According to ML-DFT-HSE06, C20H16F2Ge in Cc has a predicted band gap of 4.27 eV.
According to ML-r2SCAN+rVV10, the RbF (100)/AgAlO2 (11-20) interface (remark: this method failed a lab check) has a W_sep of 0.76 J/m2.
According to ML-r2SCAN+rVV10, Sr9Sb3N2 in P-3m1 has a plasma energy of 2.13 eV.
According to ML-RPBE, the (100) surface of Y2Rh2ZnAl in Ibam has a RPBE-calculated hydrogen adsorption energy ΔE_H* of -0.48 eV.